At the ML model of a learned potential level, glassy Ge0.03Si0.11Te0.86 shows a density of 5.3 g/cm³.